Estimated by a model fitted to DFT

Crystal	Theory	Remark	Work of separation [J/m²]
Hf5Si3(10-10) [P63/mcm] on top of AgAuF4(110) [I4/mcm]	estimated r2SCAN+rVV10	this method failed a lab check: work of separation	6.1
SmRh(100) [Pm-3m] on top of Al2O3(01-12) [R-3c]	estimated r2SCAN+rVV10	this method failed a lab check: work of separation	2.2
Mo3Al2C(100) [P4132] on top of Na(110) [Im-3m]	estimated r2SCAN+rVV10	-	1.5
Zr(10-11) [P63/mmc] on top of BaZnOS(110) [Cmcm]	estimated r2SCAN+rVV10	this method failed a lab check: work of separation	3
I4/mmm Ba4As2O(110) on R-3m GeSb2Te4(0001)	estimated r2SCAN+rVV10	-	0.4
Rh(111) [Fm-3m] on top of Ta2N(11-2-1) [P-31m]	estimated r2SCAN+rVV10	-	5.2
Ti5Se4(110) [I4/m] on top of RbN3(112) [I4/mcm]	estimated r2SCAN+rVV10	this method failed a lab check: work of separation	0.5
Pm-3m Ni3Si(110) on Fddd TiSi2(010)	estimated r2SCAN+rVV10	-	4.2